Estimated by a model fitted to DFT

Task: estimate the estimated r2SCAN+rVV10 result for an Im-3m Nb(111)/P6/mmm YbSi2(11-20) stack.
Answer: work of separation W_sep 3.46 J/m2

Q: What does estimated r2SCAN+rVV10 give for a P-3m1 PtS2(0001)/Fd-3m Ge(111) stack?
A: The work of separation W_sep is 0.68 J/m2.